Estimates, from a fitted model

For each compound: ML-estimated total thermal conductivity [W/(m K)]; ML-estimated Young modulus [GPa]; ML-estimated linear thermal expansion coefficient [10⁻⁶/K]; ML-estimated enthalpy of formation [eV/atom]
Ni(SnP)3: 16, 110, 13, -0.24
LiZnCl3: 1.2, 26, 29, -1.69
CaCo1.74Fe0.26As2: 9, 100, 15, -0.62
Ge3Bi2SeS8: 0.8, 41, 12, -0.38
NbCoAs: 6.6, 240, 10, -0.58
Zr0.76Ti0.24CoSb: 12, 200, 9, -0.75
Cu1.66Zn0.34O: 2.8, 48, 5.8, -0.74
Cs6La3Al2O3F15: 0.9, 48, 21, -3.64
CsCd4Al5Te12: 0.76, 35, 12, -0.63
Be0.09Zn0.91Se: 5.6, 79, 8, -0.87
Nd1.98Ni0.02O3 [Ia-3]: 5.4, 140, 9, -3.70
LaGaSe3: 0.9, 66, 13, -1.54
Tb(BS2)3: 2.0, 74, 12, -0.99
AgYbSeO: 1.4, 80, 15, -1.90
ZnCu2O3: 4.9, 110, 11, -1.07
Ce0.9Sr0.1CoIn5: 30, 100, 16, -0.34
F14Nb2S: 0.9, 18, 29, -2.69
PdSe0.2S1.8: 17, 58, 4.0, -0.26
HgS3: 1.2, 31, 20, -0.11
In3Se2NO: 2.5, 61, 9, -0.76
CuCoS2 [R-3m]: 6.6, 100, 9, -0.47
GePbS2: 0.8, 44, 13, -0.47
CaGa2O3S: 3.3, 90, 9, -2.32
SmMn4As12: 2.2, 140, 13, -0.37
Na2HfTeO6: 3.5, 210, 10, -2.33
NdCrTeO6: 4.4, 170, 6.1, -2.36
DyCoSb: 2.2, 130, 12, -0.75
Ba3Hf2S7: 1.0, 80, 12, -2.14
Si2Ru: 17, 270, 7.2, -0.50
Sr2CaAs2 [P-3m1]: 2.0, 54, 16, -1.28
AlS: 12, 53, 12, -1.22